Properties predicted by machine learning (not calculations):

We ran ML-r2SCAN meta-GGA on MoN11Ra6Ta2Zn3 (R3) and found that its ε_s is 18.7.
When the Ni_S defect in Ge2OS2Se (P21/c) is calculated with ML-HSE06 hybrid DFT (remark: further charges may be stable), the (0/-) CTL above the VBM is 2.11 eV.
We ran ML-r2SCAN+rVV10 with HSE06 band edges on Ag2BaGeS4(100) on a TiO2(100) [P42/mnm] substrate and found that its valence band step from TiO2 to Ag2BaGeS4 is 2.51 eV.
We ran ML-r2SCAN+rVV10 on a dilute Nb solute in Bi (R-3m) and found that its enthalpy of solution from the pure element is 2.59 eV.